Machine-learning estimates, not calculations

[estimated r2SCAN+rVV10] I4/mmm VNi3(001) on R-3m KBiS2(11-20) (remark: this method failed a lab check: work of separation): separation work = 2.02 J/m2
[estimated r2SCAN+rVV10] Im-3m Na(111) on R-3m RbDyO2(0001) (remark: this method failed a lab check: work of separation): separation work = 0.5 J/m2
[estimated r2SCAN+rVV10] cubic LaPb3(100) on a rhombohedral Sr2NI(0001) substrate (remark: this method failed a lab check: work of separation): separation work = 0.38 J/m2
[estimated r2SCAN+rVV10] Tl(0001) bonded to Co-terminated CoSi(111) (remark: this method has passed no lab check, and failed one on pairs that react): ideal work of separation (W_sep) = 1.52 J/m2
[estimated r2SCAN+rVV10] hexagonal SrAs(10-10) on a scheelite-type SrZnF4(101) substrate: separation work = 1.57 J/m2
[estimated r2SCAN+rVV10] monoclinic Hf2Te(001) on a Ruddlesden-Popper Ca3Ti2O7(100) substrate (remark: this method failed a lab check: work of separation): separation work = 1.22 J/m2
[estimated r2SCAN+rVV10] hexagonal FeSn(20-21) on a tetragonal NbAs(101) substrate: separation work = 2.07 J/m2
[estimated r2SCAN+rVV10] MAX-phase Ti2GaN(0001) on a cubic YIr2(111) substrate: separation work = 4.23 J/m2
[estimated r2SCAN+rVV10] orthorhombic Ag3Sn(001) on an orthorhombic CaTi2O4(001) substrate: separation work = 1.53 J/m2
[estimated r2SCAN+rVV10] tetragonal Nb4O5(100) on a tetragonal CuAu(110) substrate: separation work = 2.68 J/m2
[estimated r2SCAN+rVV10] orthorhombic Nb2B3(111) on an orthorhombic PdGe(101) substrate: separation work = 2.88 J/m2
[estimated r2SCAN+rVV10] cubic CoSi2(111) on a bcc V(110) substrate: separation work = 4.46 J/m2
[estimated r2SCAN+rVV10] bcc V(110) on a trigonal La2O2S(01-11) substrate (remark: this method failed a lab check: work of separation): separation work = 1.86 J/m2
[estimated r2SCAN+rVV10] hexagonal Ru2B3(10-10) on a trigonal Ta2C(10-10) substrate: separation work = 6.32 J/m2
[estimated r2SCAN+rVV10] Pnnm CrB4(001) on C2/c SrGa4O7(100) (remark: this method failed a lab check: work of separation): separation work = 2.52 J/m2
[estimated r2SCAN+rVV10] P63/mmc Pm(0001) on C2/m As2Te3(100) (remark: this method failed a lab check: work of separation): separation work = 2.41 J/m2